Machine-learning estimates for known or invented materials (not calculations).

[ML-r2SCAN+rVV10] Rh (111)/CuAl2-structured Ni2B (112) interface (remark: this method failed a lab check): work of separation W_sep = 4.55 J m⁻²
[ML-r2SCAN+rVV10 with HSE06 band edges] Cmc21 Si2N2O(110) on P63/mmc MoTe2(0001): VBO (Si2N2O − MoTe2) = -1.77 eV
[ML-r2SCAN] cubic Li1 S4 Y2 (Fd-3m, no. 227), (110) surface plane: work function Φ = 5.64 eV
[ML-r2SCAN+U] perovskite sodium nickel fluoride: hole effective mass = 7.9 mₑ
[ML-r2SCAN+rVV10 with HSE06 band edges] PdTe2/1L MoSSe (Se side down) (remark: this method failed a lab check): φ_Bn = 1.09 eV
[ML-r2SCAN with HSE06 band edges] LaGe/N-terminated diamond (111) Schottky contact (remark: this method failed a lab check): φ_Bn = 0.95 eV
[ML-r2SCAN+rVV10 with HSE06 band edges] Rh (111)/1L SnS2 (remark: this method failed a lab check): φ_Bn = 0.43 eV
[ML-r2SCAN] rhombohedral Be3(PO4)2 (beryllium phosphate) (R3, no. 146), (01-12) surface plane: γ_surf = 0.85 J m⁻²
[ML-r2SCAN+rVV10 with HSE06 band edges] cubic CoCr2O4 (100)/tetragonal ZnIn2Te4 (100) interface: VBO (CoCr2O4 − ZnIn2Te4) = -1.46 eV
[ML-HSE06 + SOC] interface of Hg0.5Cd0.5Se0.6875Te0.3125 with In0.125Al0.875As0.125Sb0.875, (110) orientation, at the in-plane lattice constant of Al0.1875Ga0.8125Sb (remark: this method failed a lab check): CBO (In0.125Al0.875As0.125Sb0.875 − Hg0.5Cd0.5Se0.6875Te0.3125) = 1.41 eV
[ML-r2SCAN+rVV10 with HSE06 band edges] Co (10-10)/1L Sb2Te3 (remark: this method failed a lab check): φ_Bn = -0.26 eV
[ML-r2SCAN] orthorhombic Mn1 N1 Nb1 (Pnma, no. 62): bare plasma frequency ω_pl = 2.50 eV